Surrogate-model predictions

| Compound | Theory | Remark | Work of separation [J/m²] |
|---|---|---|---|
| P-3m1 Sc2C (01-11) with a Pm-3m HoRh (110) overlayer | ML-predicted r²SCAN+rVV10 | - | 2.36 |
| P63/mmc BN (0001) with an I-42d ZnGeAs2 (110) overlayer | ML-predicted r²SCAN+rVV10 | - | 0.27 |
| Pm-3m CsPbBr3 (110) with a Pm-3m TmTl (110) overlayer | ML-predicted r²SCAN+rVV10 | this method failed a lab check: work of separation | 1.04 |
| Imm2 Cu2SnTe3(121) on Fm-3m Al(111) | ML-predicted r²SCAN+rVV10 | - | 0.88 |